Predictions of a model fitted to DFT.

1. Mn6CuP8O30 (space group Amm2, no. 38): ML-r²SCAN+U predicted electronic band gap 0.36 eV
2. Sn2TeS6 (space group P-31m, no. 162): ML-r²SCAN+rVV10 predicted electronic band gap 1.05 eV
3. ScMgPt5Si2 (space group P4/mmm, no. 123): ML-r2SCAN predicted electronic band gap 0.00 eV
4. Cs15Rb5Hf6Zr2F52 (space group Ima2): ML-r2SCAN predicted electronic band gap 6.59 eV
5. Ir2Ga3 (space group P-3m1, no. 164): ML-r²SCAN+rVV10 predicted electronic band gap 0.00 eV
6. Ni4Cd3 (space group I4/mmm): ML-r2SCAN predicted electronic band gap 0.00 eV
7. Co2Se2S (space group R-3m, no. 166): ML-r²SCAN+rVV10 predicted electronic band gap 0.00 eV
8. PdC (space group Fm-3m): ML-r²SCAN+rVV10 predicted electronic band gap 0.00 eV
9. Ce2Cr3Al9 (space group Cmcm, no. 63): ML-r2SCAN predicted electronic band gap 0.00 eV
10. Sc5PdCu4 (space group P4/mmm): ML-r2SCAN predicted electronic band gap 0.00 eV
11. MgNiRhIn (space group F-43m): ML-r2SCAN predicted electronic band gap 0.00 eV
12. V12PdPt3 (space group Fm-3m): ML-r2SCAN predicted electronic band gap 0.00 eV